However they are worded, all statements below give machine-learned estimates of the named method's results, not calculations or measurements. Some random noise has been added.

According to ML-HSE06, the total complex binding energy (summed formation energies of the neutral constituents minus that of the neutral cluster) for a complex of one vacancy and one As and one Se on adjoining lattice sites in Si equals 4.58 eV.
In the case of a complex of one vacancy and four Al on adjoining lattice sites in germanium after capturing the F interstitial, the trapping energy (energy released when the neutral cluster binds one more neutral interstitial) from ML-HSE06 is about 3.17 eV.
The binding energy obtained with ML-HSE06 for Be on a host lattice site paired with Sc at an interstitial site at nearest-neighbour distance in silicon (remark: all defects neutral) is about 2.17 eV.
For P on the Ge sublattice immediately neighbouring H at a site normally held by Si in SiGe, ordered as zinc blende (the real alloy is random), ML-HSE06 gives the neutral binding energy (referenced to the two isolated neutral defects, positive if pairing is favoured) as 1.74 eV.
As for the dopant-decorated vacancy Ga3BiV in Ge, the total neutral-cluster binding energy with ML-HSE06 comes out at 3.6 eV.
System: germanium containing W on the Ge sublattice and an interstitial Ag atom as nearest neighbours (remark: all defects neutral); functional: ML-HSE06; binding energy: about 1.10 eV.
Based on ML-HSE06, the binding energy for Ba occupying one Ge site and Nb substituting for Ge on neighbouring sites in germanium (remark: all defects neutral) is estimated at about 2.7 eV.
Question: For the nearest-neighbour configuration of interstitial Mo and W on a host lattice site in silicon, what is the neutral binding energy (referenced to the two isolated neutral defects, positive if pairing is favoured) in ML-HSE06? Answer: 2.0 eV.
System: an extra Cu atom between lattice sites attached to the Mg3V complex in germanium; functional: ML-HSE06; trap binding energy (last interstitial only, all species neutral, positive if trapped): 2.0 eV.
Next is a single C interstitial trapped by a vacancy decorated with three Be on adjacent substitutional sites in silicon, where ML-HSE06 puts the capture energy (drop in energy on adding one neutral interstitial to the neutral cluster) at about 3.5 eV.
We report the ML-HSE06 attachment energy (one extra neutral interstitial joining a neutral cluster, positive if bound) for an extra Zn atom between lattice sites added to the vacancy-dopant cluster S2V in Ge as 3.4 eV.
Modelling germanium containing Al on a host lattice site and In occupying one Ge site as nearest neighbours with ML-HSE06, one finds that the pair binding energy (neutral charge states, negative if unbound) is about 0.4 eV.
